Machine-learning estimates, not calculations

compound & space group & system & functional & result \\
\hline
4H-SiC & - & iron–lithium complex (Fe_i–Li_i) & ML-estimated DFT-HSE06 & binding energy (positive if they attract) (between neutral defects) 0.7 eV \\
monoclinic HfO2 & P2_1/c & vacancy–potassium complex (V_Hf–K_i) & ML-DFT-HSE06 & binding energy (positive if they attract) (v_Hf(-4) + K_i(+1) → v_Hf–K_i(-3)) 3.35 eV \\